# Output of a DFT surrogate

RhPt3Al (Cmcm), (110) surface by ML-r2SCAN → DFT-r2SCAN adsorption energy of atomic hydrogen -0.57 eV
Cu5S3 (No. 194), (10-10) facet by an ML model of the study of adsorption in HSE06+D4 (starting from r2SCAN+rVV10's structures) → CO adsorption energy (HSE06+D4) -0.67 eV
ZnGeP2 (I-42d), (110) surface by ML-RPBE → ΔE_H (RPBE) -0.19 eV
BiZr4N2S (P-6m2), (30-31) surface by ML-r2SCAN → DFT-r2SCAN adsorption energy of atomic nitrogen -1.58 eV
LaAlO3 (P63/mmc), (10-10) surface by ML-r2SCAN → DFT-r2SCAN adsorption energy of atomic fluorine -0.02 eV
Sc3Cu4 (No. 148), (14-50) facet by ML-RPBE → ΔE_O (RPBE) -2.79 eV
CaSi2Se5 (No. 64), (131) facet by an ML model of the study of adsorption in HSE06 (starting from r2SCAN+rVV10's structures) → CO adsorption energy (HSE06) -0.34 eV
Zr4N5 (C2/m), (100) surface by ML-RPBE → ΔE_O (RPBE) -0.47 eV